Predictions of a model fitted to DFT.

ML-r²SCAN run on Gd1 La1 O2 Te1 (space group I4mm) finished: electron effective mass = 3.8 m_0